Surrogate-model predictions

Crystal  Theory  Remark  Work of separation [J m-2]
W (100) [Pm-3n] on a TiB (001) [Pnma] substrate  ML-predicted r2SCAN+rVV10  -  5
TiB2 (10-12) [P6/mmm] on a Ni3Se2 (01-12) [R32] substrate  ML-predicted r2SCAN+rVV10  -  2.7
Ca (001)/IrO2 (110)  ML-predicted r2SCAN+rVV10  this method has passed no lab check, and failed one on pairs that react  3.9
FeNi3 (111) [Pm-3m] on a BaAl2O4 (0001) [P6_322] substrate  ML-predicted r2SCAN+rVV10  this method failed a lab check: work of separation  1.7
Pd7Se4 (010) [P2_12_12] on a BeSe (110) [F-43m] substrate  ML-predicted r2SCAN+rVV10  this method failed a lab check: work of separation  1
Fm-3m PbTe(100) on Fm-3m PbS(110)  ML-predicted r2SCAN+rVV10  -  0.5
CdCl2 (0001) [R-3m] on a GaN (111)B [F-43m] substrate  ML-predicted r2SCAN+rVV10  -  0.3
Ca2SnO4 (010) [Pbam] on a RbGeI3 (110) [Pm-3m] substrate  ML-predicted r2SCAN+rVV10  -  0.5
Pm-3m Ti3AlC(100) on Pmn21 Ag3PS4(100)  ML-predicted r2SCAN+rVV10  this method failed a lab check: work of separation  2.3
IrO2 (100) [P4_2/mnm] on a Re (10-10) [P6_3/mmc] substrate  ML-predicted r2SCAN+rVV10  -  4.5
LaZn (110) [Pm-3m] on an Au (111) [Fm-3m] substrate  ML-predicted r2SCAN+rVV10  -  2.7
HfO2 (001) [P4_2/nmc] on a GeTe (11-20) [R3m] substrate  ML-predicted r2SCAN+rVV10  -  0.4
MnIr (110) [P4/mmm] on a TaRu (101) [P4/mmm] substrate  ML-predicted r2SCAN+rVV10  -  4.8
AlB2 (0001) [P6/mmm] on a ScB12 (110) [Fm-3m] substrate  ML-predicted r2SCAN+rVV10  -  3.2
Pm-3m Ti3AlN(100) on Pm-3m Ca3PN(100)  ML-predicted r2SCAN+rVV10  this method failed a lab check: work of separation  1.7
PdTe (10-10) [P6_3/mmc] on a Pb (100) [Fm-3m] substrate  ML-predicted r2SCAN+rVV10  -  0.9
TiS3 (001) [P2_1/m] on a SrBiO3 (010) [P2_1/c] substrate  ML-predicted r2SCAN+rVV10  -  0.5
MgPSe3 (0001) [R-3] on a BaPdS2 (110) [Cmcm] substrate  ML-predicted r2SCAN+rVV10  -  0.3
Nb2GaC (0001) [P6_3/mmc] on a CaSO4 (001) [Cmcm] substrate  ML-predicted r2SCAN+rVV10  this method failed a lab check: work of separation  0.9
P63/mmc LaSeF(10-12) on Pnma BaCu2Se2(100)  ML-predicted r2SCAN+rVV10  -  1.5
Ga(010) on Ti5Si3(10−10) (Mn5Si3 structure)  ML-predicted r2SCAN+rVV10  this method has passed no lab check, and failed one on pairs that react  2.5
LaNi2 (111) [Fd-3m] on a CdSe (0001)B [P6_3mc] substrate  ML-predicted r2SCAN+rVV10  this method failed a lab check: work of separation  2.1
RbHoS2 (10-14) [R-3m] on a Cu2CdGeTe4 (110) [I-42m] substrate  ML-predicted r2SCAN+rVV10  -  0.5
Pm-3m TiIr3(100) on Fm-3m SrO(100)  ML-predicted r2SCAN+rVV10  this method failed a lab check: work of separation  1.1